Machine-learning estimates, not calculations

Within ML-estimated hybrid DFT (HSE06), Sc on Al's site next to a vacancy of O in theta-Al2O3 (C2/m) is found to have an association energy (Sc_Al (q = 0) + V_O (q = +2) ⇌ (Sc_Al–V_O) (q = +2), isolated defects minus complex) of 0.2 eV. A complex of Zn at the Ga position and Zr at the Ga position in wurtzite gallium nitride (P63mc) was studied in ML-predicted hybrid DFT (HSE06), where its association energy (n-type limit, EF = Ec, isolated defects minus complex) equals 0.57 eV. Within estimated hybrid DFT (HSE06), a complex of substitutional In and substitutional Mg in c-silicon is found to have an association energy (In_Si (q = 0) + Mg_Si (q = 0) ⇌ (In_Si–Mg_Si) (q = 0), isolated defects minus complex) of 1.65 eV. A complex of Br at the O position and Zr at the Si position in α-quartz silica was studied in ML-hybrid DFT (HSE06), where its association energy (Br_O (q = +1) + Zr_Si (q = 0) + h⁺ ⇌ (Br_O–Zr_Si) (q = +2), isolated defects minus complex) equals 1.04 eV.